# Predictions of a model fitted to DFT (not calculations)

Cs₆Sn₄₃H₆ (R32, #155)
functional: ML-DFT-r2SCAN
low-frequency dielectric constant: 20

Rb2PtSe2 (Immm)
functional: ML-r²SCAN and r²SCAN+rVV10
low-frequency dielectric constant: 8

Li₁₂Eu₃Ge₂Br₁₉N₃ (P4/nmm, #129)
functional: ML-r²SCAN and HSE06
low-frequency dielectric constant: 12

Cs₅Pu₂Ta₂FeO₁₆ (I4mm, #107)
functional: ML-r²SCAN+U, with HSE06's ε∞
low-frequency dielectric constant: 18

CsYCoS3 (Cmcm)
functional: ML-r²SCAN and r²SCAN+rVV10
low-frequency dielectric constant: 11

Li₃Cd₈VS₁₂ (P4̄, #81)
functional: ML-r²SCAN and r²SCAN+rVV10
low-frequency dielectric constant: 10

BaEr₂S₄ (Cm, #8)
functional: ML-DFT-r2SCAN
low-frequency dielectric constant: 15

Cs₂Hg₃Ge₂S₈ (P1̄, #2)
functional: ML-r²SCAN and r²SCAN+rVV10
low-frequency dielectric constant: 11

KMnSi4P2S20 (P1)
functional: ML-HSEsol
low-frequency dielectric constant: 8

La₂Gd₃ScO₉ (Cm, #8)
functional: ML-r²SCAN and HSE06
low-frequency dielectric constant: 21

BiFe₂TaO₈ (Pm, #6)
functional: ML-r²SCAN+U and HSE06
low-frequency dielectric constant: 27

Al₃TcO₆ (P2/c, #13)
functional: ML-r²SCANh
low-frequency dielectric constant: 12

Cs2BaI4 (R-3)
functional: ML-DFT-r2SCAN
low-frequency dielectric constant: 6.2

Ba₂SrSb₆F₃₆ (P1̄, #2)
functional: ML-r²SCAN and r²SCAN+rVV10
low-frequency dielectric constant: 5.8

As2O5 (Fdd2)
functional: ML-r²SCAN and r²SCAN+rVV10
low-frequency dielectric constant: 7

BiS₂ (P1̄, #2)
functional: ML-r²SCAN and r²SCAN+rVV10
low-frequency dielectric constant: 44

CaAgP (P6₃/mmc, #194)
functional: ML-r²SCAN+rVV10
low-frequency dielectric constant: 26

U₂V₂O₁₁ (P2₁/c, #14)
functional: ML-DFT-r2SCAN
low-frequency dielectric constant: 10

BaTeSe₃ (P2₁/m, #11)
functional: ML-r²SCAN and r²SCAN+rVV10
low-frequency dielectric constant: 26

ZnCoTe₃O₈ (P3̄1c, #163)
functional: ML-r²SCAN+U and HSE06
low-frequency dielectric constant: 14

Ba3Ra8SrMo4O24 (P1)
functional: ML-DFT-r2SCAN
low-frequency dielectric constant: 33

RbCu₃SiAuS₂O₁₃ (P3̄m1, #164)
functional: ML-DFT-r2SCAN
low-frequency dielectric constant: 8

Y₃InGa₉N₁₃ (P6₃mc, #186)
functional: ML-DFT-r2SCAN
low-frequency dielectric constant: 13

ZnTi₂O₄F₂ (Pnma, #62)
functional: ML-DFT-r2SCAN
low-frequency dielectric constant: 32